Estimated by a model fitted to DFT

A Mg atom occupying a Si site paired with a Cu_i interstitial in 4H-SiC was studied in ML-estimated HSE06, where its binding energy (positive if they attract) (Fermi level at mid-gap) equals 1.7 eV.

Within ML-HSE06, a lanthanum dopant on an aluminum site adjacent to interstitial vanadium in alpha-alumina is found to have a binding energy (energy cost of separating the pair) for (La_Al–vanadium_i)^{2+} formed from La_Al^{0} + vanadium_i^{2+} of 0.37 eV.

Within surrogate HSE06, Cd substituting for Be and a single B atom replacing Be on neighbouring sites in α-BeO is found to have an energy gain upon B_Be(+1) + Cd_Be(+1) → B_Be–Cd_Be(+2) of -0.3 eV.

Within ML-HSE06, substitutional sulfur on the arsenic sublattice beside an aluminum atom occupying a gallium site in CuAu-I ordered InGaAs2 in P-4m2 (an ordered alloy) is found to have a pair binding energy for a Fermi level at the conduction band's bottom of 0.07 eV.

The first-neighbour pair formed by an extra O atom between lattice sites and Ba occupying one Y site in bixbyite Y2O3 was studied in ML-predicted HSE06, where its binding energy, neutral complex from neutral partners equals 0.83 eV.

Within ML-estimated HSE06, P substituting for Si immediately neighbouring a single S atom replacing Si in zinc-blende SiGe (an ordered alloy) is found to have a neutral binding energy of 0.35 eV.

Substitutional Zn on the Si sublattice beside O on the Si site in silicon was studied in ML-HSE06, where its binding energy (positive if they attract) (O_Si(0) + Zn_Si(-1) → O_Si–Zn_Si(-1)) equals 2.27 eV.

Substitutional Se on the O site with an interstitial Mn atom as its nearest neighbour in InGaZnO4 in P2/m (an ordered alloy) was studied in surrogate HSE06, where its binding energy (positive if they attract) (between neutral defects) equals 0.18 eV.